ML estimates for real and hypothetical materials (not simulated directly)

We ran ML-r²SCAN+rVV10 on Nb$_2$Te$_9$ (P$\bar{1}$, No. 2) and found that its second-order elastic constant C$_{44}$ is 10 GPa. We ran ML-r²SCAN+rVV10 and r²SCAN on Ag$_2$GeSeS$_2$ (Imm2, No. 44) and found that its maximum k_t² is 1.2 %. We ran ML-HSE06+SOC on the interface of Al$_{0.8125}$In$_{0.1875}$P with In$_{0.125}$Al$_{0.375}$Ga$_{0.5}$As, coherently strained to (001)-oriented InP and found that its estimated E$_g$(In$_{0.1875}$Al$_{0.8125}$P) is 1.6 eV. When AlNaSrF$_6$ (P$\bar{3}$1c, No. 163) is calculated with ML-r2SCAN meta-GGA, the in-plane electron effective mass m*$_{ab}$ is 0.6 m₀.